Calculated results with some random noise added

Formula & Symmetry & Case & Functional & Remark & Result \\
\hline
Y2O3 & Ia-3 & Sn migration by the interstitial mechanism, bixbyite, charge 0 & approximate r2SCAN & The lowest form's or the saddle's largest moves, in the smaller cell and then in HSE06, add up to over 0.8 Å, so HSE06's value is less sure & energy barrier for three-dimensional migration 1.45 eV \\
zircon-type hafnium silicate & I41/amd & C–vacancy pair moving on the O sublattice, neutral & approximate r2SCAN & In r2SCAN a form with the empty site further from the guest, or the host further rearranged, lies up to 0.8 eV below the lowest compact form & migration barrier along [1 0 0] 1.75 eV \\
θ-alumina & C2/m & C_i migration, -2 charge state & approximate r2SCAN & - & migration barrier along [0 1 0] 1 eV \\
SiGe & F-43m & Sb migration by the interstitial mechanism, ordered zinc-blende, charge +1 & approximate r2SCAN & In r2SCAN a form with the displaced host atom further from the guest, or the host further rearranged, lies up to 0.2 eV below the lowest compact form; In r2SCAN the search met a form with two or more host atoms on other elements' sites, 1.3 eV under the path's top & energy barrier for three-dimensional migration 1.13 eV \\
rocksalt zirconium nitride & Fm-3m & O–vacancy pair moving on the N sublattice & approximate r2SCAN & - & energy barrier for three-dimensional migration 3.18 eV \\
bixbyite indium oxide & Ia-3 & As_i migration, +3 charge state & approximate r2SCAN & - & energy barrier for three-dimensional migration 1.37 eV \\
diamond-cubic carbon & Fd-3m & Ge_i migration, +2 charge state & approximate HSE06 & - & energy barrier for three-dimensional migration 5.08 eV \\
rhombohedral yttrium oxyfluoride & R-3m & Au_i migration, +1 charge state & approximate r2SCAN & - & migration barrier within the (0 0 1) plane 1.83 eV \\
monoclinic hafnium oxide & P21/c & Mn_i migration, +2 charge state, unpaired electrons: 3 & approximate r2SCAN & If the spin changes on the way, to 5 unpaired electrons, the barrier in r2SCAN could be as low as 2.97 eV; If the spin changes on the way, to 5 unpaired electrons, the barrier in HSE06 could be as low as 2.69 eV & migration barrier along [1 0 1] 3.48 eV \\
InGaZnO4 & P2/m & Sb migration by the interstitial mechanism, ordered crystalline, charge +3 & approximate r2SCAN & In r2SCAN a form with the displaced host atom further from the guest, or the host further rearranged, lies up to 0.3 eV below the lowest compact form & migration barrier along [0 1 0] 1.57 eV \\
aluminum & - & H_i migration & approximate r2SCAN & - & energy barrier for three-dimensional migration 0.57 eV \\
molybdenum & - & Ag–vacancy pair moving on the Mo sublattice & approximate r2SCAN & - & energy barrier for three-dimensional migration 1.25 eV \\
zinc selenide & - & S–vacancy pair moving on the Se sublattice, neutral & approximate r2SCAN & - & energy barrier for three-dimensional migration 2.32 eV \\
zinc telluride & - & Ca_i migration, +2 charge state & approximate r2SCAN & - & energy barrier for three-dimensional migration 1.09 eV \\
Sc2O3 & Ia-3 & Ar migration by the interstitial mechanism, bixbyite, charge 0 & approximate HSE06 & - & energy barrier for three-dimensional migration 2.21 eV \\
zircon-type ZrSiO4 & I41/amd & K_i migration, +1 charge state & approximate r2SCAN & - & migration barrier along [0 0 1] 0.06 eV \\
ordered zincblende InGaAs2 & P-4m2 & Zr_i migration, +2 charge state & approximate r2SCAN & - & migration barrier within the (0 0 1) plane 1.14 eV \\
aluminum arsenide & - & He_i migration, neutral & approximate r2SCAN & - & energy barrier for three-dimensional migration 1.37 eV \\
rutile titanium dioxide & P42/mnm & Mg–vacancy pair moving on the Ti sublattice, -6 charge state & approximate r2SCAN & 1 of the search's elastic bands or relaxations gave no result, which could hide a lower path; The guest and the vacancy have formal charges of one sign, so they may repel, and be kept together only by the definition & energy barrier for three-dimensional migration 1.46 eV \\
gallium phosphide & - & Mn_i migration, neutral, unpaired electrons: 3 & approximate r2SCAN & - & energy barrier for three-dimensional migration 0.34 eV \\
garnet YAG & Ia-3d & As_i migration, +3 charge state & approximate HSE06 & - & migration barrier along [1 1 1] 0.88 eV \\
orthorhombic yttrium fluoride & Pnma & Sb_i migration, -1 charge state & approximate r2SCAN & The r2SCAN search in 64 sites also met a path whose top is at only about 0.5 eV; The lowest form's or the saddle's largest moves, in the smaller cell and then in HSE06, add up to over 0.8 Å, so HSE06's value is less sure & migration barrier within the (0 1 0) plane 0.39 eV \\
AlN & P63mc & Ge migration by the interstitial mechanism, wurtzite, charge +4 & approximate r2SCAN & In r2SCAN a form with the displaced host atom further from the guest, or the host further rearranged, lies up to 0.5 eV below the lowest compact form & migration barrier within the (0 0 1) plane 2.64 eV \\
4H-silicon carbide & P63mc & Ga–vacancy pair moving on the Si sublattice, -2 charge state, unpaired electrons: 3 & approximate r2SCAN & The lowest form has the vacancy as far from the guest as the definition allows, so they may repel, and be kept together only by the definition; At the lowest form or the saddle a carrier is only weakly bound, and spreads over much of the supercell; If the spin changes on the way, to 1 unpaired electrons, the barrier in r2SCAN could be as low as 3.64 eV; If the spin changes on the way, to 1 unpaired electrons, the barrier in HSE06 could be as low as 3.52 eV & migration barrier within the (0 0 1) plane 4.07 eV \\
fluorite-type calcium fluoride & Fm-3m & Pt_i migration, neutral & approximate r2SCAN & - & energy barrier for three-dimensional migration 1.05 eV \\
GeO2 & P3121 & Ru migration by the interstitial mechanism, α-quartz, charge +1, unpaired electrons: 3 & approximate HSE06 & - & migration barrier along [0 0 1] 0.24 eV \\
indium phosphide & - & Sc–vacancy pair moving on the In sublattice, -3 charge state & approximate HSE06 & - & energy barrier for three-dimensional migration 1.81 eV \\
β-gallium oxide & C2/m & N–vacancy pair moving on the O sublattice, -1 charge state & approximate r2SCAN & - & migration barrier along [0 1 0] 3.83 eV \\
zincblende boron nitride & F-43m & interstitial vanadium diffusion, +2 charge state, unpaired electrons: 3 & approximate r2SCAN & If the spin changes on the way, to 1 unpaired electrons, the barrier in r2SCAN could be as low as 1.42 eV; If the spin changes on the way, to 1 unpaired electrons, the barrier in HSE06 could be as low as 1.44 eV & energy barrier for three-dimensional migration 1.83 eV \\
fluorite-type cobalt disilicide & Fm-3m & Pt–vacancy pair moving on the Co sublattice & approximate r2SCAN & - & energy barrier for three-dimensional migration 2.96 eV \\